Q: What does ML-r²SCAN+rVV10 with HSE06 band edges give for Fm-3m Ag(111) on Pnnm RuSb2(110) (remark: this method failed a lab check)?
A: The electron barrier is -0.1 eV.

Q: What does ML-r²SCAN+rVV10 with HSE06 band edges give for a film of monoclinic MoO2(10-1) on Bi2O3(10-1) (remark: this method failed a lab check)?
A: The electron barrier is 1.2 eV.